{"formula": "GaBiAsO5", "sg": "P4", "xc": "ML-DFT (r2SCAN)", "zero-point energy correction [meV atom⁻¹]": 66}
{"formula": "Zr4Cu2N", "sg": "Fd-3m", "xc": "ML-DFT (r2SCAN)", "zero-point energy correction [meV atom⁻¹]": 37}
{"formula": "Pb3MgSe4", "sg": "R-3m", "xc": "ML-r²SCAN+rVV10", "zero-point energy correction [meV atom⁻¹]": 18}
{"formula": "Y2ScGaO6", "sg": "P21/c", "xc": "ML-DFT (r2SCAN)", "zero-point energy correction [meV atom⁻¹]": 64}
{"formula": "La2ZnNiO6", "sg": "R-3", "xc": "ML-r²SCAN+U", "zero-point energy correction [meV atom⁻¹]": 59}
{"formula": "TiAg2Te12", "sg": "P4/m", "xc": "ML-r²SCAN+rVV10", "zero-point energy correction [meV atom⁻¹]": 18}
{"formula": "Ba35ZnO36", "sg": "P1", "xc": "ML-DFT (r2SCAN)", "zero-point energy correction [meV atom⁻¹]": 32}
{"formula": "NaMgBi", "sg": "F-43m", "xc": "ML-r²SCAN+rVV10", "zero-point energy correction [meV atom⁻¹]": 26}
{"formula": "TiZn6SiS2O8", "sg": "P-4m2", "xc": "ML-DFT (r2SCAN)", "zero-point energy correction [meV atom⁻¹]": 64}
{"formula": "SrZn2WN4", "sg": "Pmn21", "xc": "ML-DFT (r2SCAN)", "zero-point energy correction [meV atom⁻¹]": 64}
{"formula": "BiSbTe3", "sg": "Pnma", "xc": "ML-r²SCAN+rVV10", "zero-point energy correction [meV atom⁻¹]": 16}
{"formula": "Ba2Co3CuSn3Sb", "sg": "P4mm", "xc": "ML-DFT (r2SCAN)", "zero-point energy correction [meV atom⁻¹]": 23}
{"formula": "MnPbF2", "sg": "R-3m", "xc": "ML-DFT (r2SCAN)", "zero-point energy correction [meV atom⁻¹]": 31}
{"formula": "Cs2TlPaS4", "sg": "P2/m", "xc": "ML-r²SCAN+rVV10", "zero-point energy correction [meV atom⁻¹]": 24}
{"formula": "Ba2Ge3O8", "sg": "C2/m", "xc": "ML-DFT (r2SCAN)", "zero-point energy correction [meV atom⁻¹]": 66}
{"formula": "ZnCr2F8", "sg": "P21/c", "xc": "ML-DFT (r2SCAN)", "zero-point energy correction [meV atom⁻¹]": 58}
{"formula": "SrPtS", "sg": "P-3m1", "xc": "ML-r²SCAN+rVV10", "zero-point energy correction [meV atom⁻¹]": 27}
{"formula": "HgZnS2", "sg": "P-1", "xc": "ML-r²SCAN+rVV10", "zero-point energy correction [meV atom⁻¹]": 33}
{"formula": "K2Nb2O5F2", "sg": "C2/c", "xc": "ML-DFT (r2SCAN)", "zero-point energy correction [meV atom⁻¹]": 57}
{"formula": "KBiC2O6", "sg": "P42/nmc", "xc": "ML-DFT (r2SCAN)", "zero-point energy correction [meV atom⁻¹]": 94}
{"formula": "LaGe2Ni9", "sg": "R-3m", "xc": "ML-DFT (r2SCAN)", "zero-point energy correction [meV atom⁻¹]": 33}
{"formula": "BeSr2CrO5", "sg": "I4/mcm", "xc": "ML-r²SCAN+U", "zero-point energy correction [meV atom⁻¹]": 68}
{"formula": "Sn3Ge2Au2O11", "sg": "P42/n", "xc": "ML-DFT (r2SCAN)", "zero-point energy correction [meV atom⁻¹]": 68}
{"formula": "NaSr3NbO6", "sg": "R-3c", "xc": "ML-DFT (r2SCAN)", "zero-point energy correction [meV atom⁻¹]": 53}
{"formula": "SrCu2Si2O7", "sg": "Pnma", "xc": "ML-DFT (r2SCAN)", "zero-point energy correction [meV atom⁻¹]": 81}
{"formula": "YbEuAgAu", "sg": "Cm", "xc": "ML-DFT (r2SCAN)", "zero-point energy correction [meV atom⁻¹]": 14}
{"formula": "BaMg2CrN4", "sg": "Pmn21", "xc": "ML-DFT (r2SCAN)", "zero-point energy correction [meV atom⁻¹]": 72}
{"formula": "SrMg2TaN4", "sg": "Pmn21", "xc": "ML-DFT (r2SCAN)", "zero-point energy correction [meV atom⁻¹]": 66}
{"formula": "Mg(BF4)2 (magnesium tetrafluoroborate)", "sg": "C2/c", "xc": "ML-r²SCAN+rVV10", "zero-point energy correction [meV atom⁻¹]": 87}
{"formula": "MgV2S4", "sg": "Pnnm", "xc": "ML-DFT (r2SCAN)", "zero-point energy correction [meV atom⁻¹]": 47}
{"formula": "NaVO3 (sodium metavanadate)", "sg": "C2/c", "xc": "ML-DFT (r2SCAN)", "zero-point energy correction [meV atom⁻¹]": 69}
{"formula": "BaSrF2", "sg": "R-3m", "xc": "ML-DFT (r2SCAN)", "zero-point energy correction [meV atom⁻¹]": 27}